Within ML-r2SCAN+rVV10, half-Heusler GdPtSb (remark: without LO-TO splitting) is found to have a highest-frequency Γ mode without LO–TO splitting of 152 cm-1.